Output of a DFT surrogate for known or invented materials

Formula, Functional, Result
cubic GeTe(100) on orthorhombic Ca₃SiO(001), ML-r2SCAN+rVV10 with HSE06 band edges, VBO (GeTe − Ca₃SiO) -0.3 eV
rhombohedral CdCl₂(0001) on orthorhombic PbZrO₃(001), ML-r2SCAN+rVV10 with HSE06 band edges, VBO (CdCl₂ − PbZrO₃) -3.2 eV
rhombohedral Bi₂Te₂S(0001) on cubic CeO₂(111), ML-r2SCAN+rVV10 with HSE06 band edges, VBO (Bi₂Te₂S − CeO₂) 1.6 eV
tetragonal AgAlTe₂(103) on tetragonal LaSF(001), ML-r2SCAN+rVV10 with HSE06 band edges, VBO (AgAlTe₂ − LaSF) 1.8 eV